Compound & Functional & Remark & Mean coordination of the cations \\
\hline
amorphous Ta45Bi35Zr13Ti7 oxide & ML-r2SCAN+rVV10 & a learned potential made the glass & 5.82 \\
amorphous Si42Ba40Ti18 oxide & ML-r2SCAN+rVV10 & a learned potential made the glass & 5.66 \\
(Bi$_2$O$_3$)$_{0.399}$(WO$_3$)$_{0.601}$ glass & ML-r2SCAN+rVV10 & a learned potential made the glass & 5.50 \\
(ZnO)$_{0.44}$(MgO)$_{0.262}$(TiO$_2$)$_{0.251}$(Ga$_2$O$_3$)$_{0.047}$ glass & ML-r2SCAN+rVV10 & a learned potential made the glass & 4.70 \\